Estimates, from a fitted model

# ML-estimated Poisson coefficient
Zr0.2Hf0.8C0.967: 0.18
Pr6Zr6MnO22: 0.29
Y2SrAl2O7 (I4/mmm): 0.24
Mg2Fe2S5: 0.29
Sm2SrGa2O7: 0.27
Co3Os2Ge: 0.32
Gd2.4NbPr0.6O7: 0.27
Al6P: 0.27
La2Tl: 0.30
TiCoNi: 0.32
La0.44Ho2.56NbO7 (C222_1): 0.26
Fe3VO7: 0.32
Hg0.95Zn0.05Se: 0.36
Sr4Zn4P9: 0.24
Ga0.06Cu2Ge0.94Se3: 0.27
SeF6: 0.28
Ti0.4Mn0.6O0.93: 0.30
YbNi2Sn0.92Se0.08: 0.33
YV2: 0.37
La2C2.904O0.121 (I-43d): 0.29
Dy3NbSe7: 0.27
W0.6Te0.4C1.007: 0.23
RbI0.56H0.44: 0.25
Y0.8Ca0.2CrO3: 0.26